Properties predicted by machine learning for possibly hypothetical materials

Q: What does ML-r²SCAN+rVV10 give for a-Ga₀.₂₆Se₀.₂₄S₀.₅ (remark: a learned potential made the glass)?
A: The Young's modulus E is 23.9 GPa.

Task: estimate the ML-DFT (r2SCAN) result for the (11-21) surface of BaPt3Ge2 in P6/mmm.
Answer: WF 3.53 eV

Task: estimate the ML-r²SCAN+rVV10 result for CsDyGeI6 in P-1.
Answer: ΔH_f -1.23 eV/atom

Task: estimate the ML-r²SCAN+U result for Ca2MnPtO6 in C2/m.
Answer: effective hole mass 2.58 m_e

Q: What does ML-r²SCAN with HSE06 band edges give for S on N's site in MgCN2 in R-3m (remark: further charges may be stable)?
A: The (+1/0) CTL above the VBM is 2.77 eV.

Q: What does ML-hybrid DFT (HSE06) give for Mg₂ZnS₃ in No. 9?
A: The ε_∞ is 4.17.

Q: What does ML-r²SCAN+rVV10 give for cubic SrSe(100) on a hexagonal TaSi₂(101̄0) substrate (remark: this method failed a lab check)?
A: The work of separation is 1.16 J/m².

Task: estimate the ML-DFT (r2SCAN) result for ScCoB₄ in No. 55.
Answer: ΔH_f -0.62 eV/atom

Q: What does ML-r²SCAN with HSE06 band edges give for Y-site Mg in SrYF₅ in No. 15 (optimal growth conditions for forming the defect) (remark: further charges may be stable)?
A: The defect formation energy with E_F halfway between the VBM and CBM is -0.81 eV.

Q: What does ML-HSEsol give for MgZn₂Cd₃Se₆ in No. 31?
A: The total (electronic + ionic) dielectric constant is 8.7.

Task: estimate the ML-DFT (r2SCAN) result for vaterite calcium carbonate (C2 model).
Answer: average LTC at 300 K excluding isotope scattering, from r2SCAN Boltzmann transport calculations 1.78 W m-1 K-1

Q: What does ML-r²SCAN+U give for Ca₂Ni₃O₈ in No. 12?
A: The effective hole mass is 4.4 m_e.

Q: What does ML-DFT (r2SCAN) give for La₂AlAgRh in No. 12?
A: The bulk resistivity at room temperature is 101 micro-ohm cm.

Q: What does ML-DFT (r2SCAN) give for the (112̄0) surface plane of MnCrHfO₇ in No. 147 (from the bulk band edges)?
A: The VBM depth below vacuum is 8.23 eV.

Q: What does ML-DFT (r2SCAN) give for KBa₂GeSb₄Au₂₁ in No. 166?
A: The bulk resistivity at room temperature is 52 micro-ohm cm.

Task: estimate the ML-DFT (r2SCAN) result for the (210) surface of Y2RhTa in Fm-3m.
Answer: WF 3.14 eV